## orthorhombic Bi2CaO5 (space group Cmcm), (021) face
ML-r2SCAN results
work function φ: 4.95 eV

## orthorhombic MgCs2S2 (space group Ibam), (101) face
ML-r2SCAN+rVV10 results
surface energy per unit area: 0.36 J/m²

## orthorhombic Al2Ba3N4 (space group Pnna)
ML-r2SCAN results
clamped-ion permittivity ε_∞ computed with the r2SCAN functional: 5.88

## monoclinic HfCaGeO5 (space group Cm)
ML-r2SCAN+rVV10 results
bulk modulus B_0: 119 GPa

## cubic Rh7Mo (space group Fm-3m), (110) face
ML-RPBE results
E_ad of N using RPBE: -0.59 eV

## rhombohedral Be4CsAs3 (space group R-3m), (01-15) face
ML-r2SCAN results
ionisation energy: 3.47 eV

## orthorhombic PtNi2Cs2Se4 (space group Fmmm), (001) face
ML-r2SCAN+rVV10 results
ionisation energy: 2.71 eV

## α-Ta(110) on orthorhombic LaOS(110)
ML-r2SCAN+rVV10 with HSE06 band edges results
remark: this method failed a lab check
φ_Bn: 1.25 eV

## tetragonal W5CuV3Ta5 (space group I4/mmm)
ML-r2SCAN results
plasma frequency ω_p: 4.48 eV

## amorphous La–Al–Si–Ta–O (15.2 at.% La, 14.8 at.% Al, 6.1 at.% Si, 1.9 at.% Ta and 62 at.% O)
ML-r2SCAN results
remark: a learned potential made the glass
formation energy: -3.37 eV/atom

## Bi2Te3 monolayer contacted by TiN(110)
ML-r2SCAN+rVV10 with HSE06 band edges results
remark: this method failed a lab check
φ_Bn: -0.88 eV

## orthorhombic TaTl2FrS4 (space group I222)
ML-r2SCAN and r2SCAN+rVV10 results
electronic contribution to the dielectric constant: 5.07

## hexagonal iron hemiboride (Fe2B) (space group P6_3mc), Fe vacancy hopping, path: the easiest
ML-r2SCAN on a learned potential's paths results
activation energy for migration: 1.35 eV

## orthorhombic AlAgK2Sb2 (space group Ibam), Al_K + K_Al antisite pair, charge: 0
ML-r2SCAN+rVV10 results
swap energy ΔE_swap for two nearby atoms: 2.72 eV

## monoclinic Bi2O5Te (space group C2/c), (010) face, from the bulk band edges
ML-r2SCAN results
ionisation energy: 5.56 eV

## tetragonal Al9GaSi2 (space group I4_1/amd), (100) face
an ML model of the study of adsorption in HSE06 (starting from r2SCAN's structures) results
E_ads of COOH (HSE06): -1.00 eV